Machine-learning estimates, not calculations

Within ML-estimated HSE06, B on Hf's site next to Ba on Hf's site in monoclinic HfO2 (remark: shallow levels aren't counted) is found to have a position of the -1/-3 level above the VBM of 2.29 eV.